Machine-learning estimates, not calculations

compound & method & remark & result \\
\hline
Pmmn CuTe(001) on P63/mmc Hf3Al3C5(0001) & estimated r2SCAN+rVV10 & - & interface separation energy 1.5 J/m² \\
YbIn(100) (Pm$\bar{3}$m) on top of ZrB$_{12}$(100) (Fm$\bar{3}$m) & estimated r2SCAN+rVV10 & - & interface separation energy 2.9 J/m² \\
ScPd$_{3}$(110) (Pm$\bar{3}$m) on top of VIr$_{3}$(110) (Pm$\bar{3}$m) & estimated r2SCAN+rVV10 & - & interface separation energy 5.6 J/m² \\
W$_{2}$C(101) (Pbcn) on top of ZrCl$_{2}$(0001) (R3m) & estimated r2SCAN+rVV10 & this method failed a lab check: work of separation & interface separation energy 0.5 J/m² \\
AlTi$_{4}$N$_{3}$(0001) (P6$_{3}$/mmc) on top of GaGeTe(0001) (R$\bar{3}$m) & estimated r2SCAN+rVV10 & this method failed a lab check: work of separation & interface separation energy 1.5 J/m² \\
W(110) (Im$\bar{3}$m) on top of ZrSiSe(001) (P4/nmm) & estimated r2SCAN+rVV10 & - & interface separation energy 1.8 J/m² \\
Ta(100) (Im$\bar{3}$m) on top of CrGeTe$_{3}$(0001) (R$\bar{3}$) & estimated r2SCAN+rVV10 & this method failed a lab check: work of separation & interface separation energy 2.2 J/m² \\
SrGa$_{4}$(112) (I4/mmm) on top of Ti(0001) (P6$_{3}$/mmc) & estimated r2SCAN+rVV10 & - & interface separation energy 2.8 J/m² \\
NdCd(100) (Pm$\bar{3}$m) on top of Ir$_{3}$Ge$_{7}$(100) (Im$\bar{3}$m) & estimated r2SCAN+rVV10 & - & interface separation energy 3.1 J/m² \\
Cu$_{2}$GeTe$_{3}$(101) (Imm2) on top of DyH$_{2}$(111) (Fm$\bar{3}$m) & estimated r2SCAN+rVV10 & - & interface separation energy 1.3 J/m² \\
CuInSe$_{2}$(110) (I$\bar{4}$2d) on top of NaCl(100) (Fm$\bar{3}$m) & estimated r2SCAN+rVV10 & - & interface separation energy 0.3 J/m² \\
Pt$_{2}$Si(112) (I4/mmm) on top of Rh(111) (Fm$\bar{3}$m) & estimated r2SCAN+rVV10 & - & interface separation energy 3.8 J/m² \\
P63/mmc Tc(0001) on Fm-3m Ir(110) & estimated r2SCAN+rVV10 & - & interface separation energy 5.4 J/m² \\
FeNi$_{3}$(110) (Pm$\bar{3}$m) on top of MgTiO$_{3}$(0001) (R$\bar{3}$) & estimated r2SCAN+rVV10 & this method failed a lab check: work of separation & interface separation energy 1.6 J/m² \\
Cr(110)/Sr-terminated SrZrO$_{3}$(101) stack & estimated r2SCAN+rVV10 & this method failed a lab check: a work of adhesion's change between two substrates & work of interfacial separation per unit area 1.6 J/m² \\
Ca(001)/Zr-terminated CaZrO$_{3}$(010) stack & estimated r2SCAN+rVV10 & this method failed a lab check: a work of adhesion's change between two substrates & work of interfacial separation per unit area 1.2 J/m² \\
TaC(100) (Fm$\bar{3}$m) on top of Ru$_{2}$Si(001) (Pnma) & estimated r2SCAN+rVV10 & - & interface separation energy 2.9 J/m² \\
Y$_{3}$Ge$_{5}$(011) (Fdd2) on top of BaTe$_{3}$(001) (P$\bar{4}$2$_{1}$m) & estimated r2SCAN+rVV10 & this method failed a lab check: work of separation & interface separation energy 0.9 J/m² \\
Pa-3 PdAs2(111) on R-3m Sb(01-15) & estimated r2SCAN+rVV10 & - & interface separation energy 1.3 J/m² \\
Sb$_{2}$Te$_{3}$(0001) (R$\bar{3}$m) on top of Tm$_{2}$O$_{2}$S(0001) (P$\bar{3}$m1) & estimated r2SCAN+rVV10 & - & interface separation energy 0.3 J/m² \\
KBr(100) (Fm$\bar{3}$m) on top of NiSi$_{3}$P$_{4}$(100) (I$\bar{4}$2m) & estimated r2SCAN+rVV10 & - & interface separation energy 0.2 J/m² \\
Zn(0001)/NaTaO$_{3}$(010) stack & estimated r2SCAN+rVV10 & this method failed a lab check: a work of adhesion's change between two substrates & work of interfacial separation per unit area 0.5 J/m² \\
Nb$_{4}$AlC$_{3}$(0001) (P6$_{3}$/mmc) on top of NaCl(100) (Fm$\bar{3}$m) & estimated r2SCAN+rVV10 & this method failed a lab check: work of separation & interface separation energy 0.4 J/m² \\
Au(111)/α-silicon nitride-structured Si$_{3}$N$_{4}$(10$\bar{1}$0) stack & estimated r2SCAN+rVV10 & this method failed its lab check & work of interfacial separation per unit area 1.6 J/m² \\
PdSi(011) (Pnma) on top of MgS(100) (Fm$\bar{3}$m) & estimated r2SCAN+rVV10 & this method failed a lab check: work of separation & interface separation energy 0.6 J/m² \\
Ti$_{3}$AlN(110) (Pm$\bar{3}$m) on top of NiAl(110) (Pm$\bar{3}$m) & estimated r2SCAN+rVV10 & - & interface separation energy 3.9 J/m² \\
Na(110) on N-ended TaN(10−12) (tungsten carbide structure) & estimated r2SCAN+rVV10 & this method has passed no lab check, and failed one on pairs that react & work of interfacial separation per unit area 1.4 J/m² \\
VB$_{2}$(10$\bar{1}$2) (P6/mmm) on top of Zn$_{2}$SnO$_{4}$(010) (Imma) [spinel (110)] & estimated r2SCAN+rVV10 & this method failed a lab check: work of separation & interface separation energy 3.4 J/m² \\
TiSb$_{2}$(101) (I4/mcm) on top of ScSi(010) (Cmcm) & estimated r2SCAN+rVV10 & - & interface separation energy 1.7 J/m² \\
Ag(100) (Fm$\bar{3}$m) on top of IrAs$_{3}$(100) (Im$\bar{3}$) & estimated r2SCAN+rVV10 & this method failed a lab check: work of separation & interface separation energy 1.4 J/m² \\
Pd$_{13}$Te$_{3}$(100) (Fd$\bar{3}$m) on top of BaSe(100) (Fm$\bar{3}$m) & estimated r2SCAN+rVV10 & this method failed a lab check: work of separation & interface separation energy 1.2 J/m² \\
ZnTe(110) (F$\bar{4}$3m) on top of SrBiO$_{3}$(010) (P2$_{1}$/c) & estimated r2SCAN+rVV10 & - & interface separation energy 1.1 J/m² \\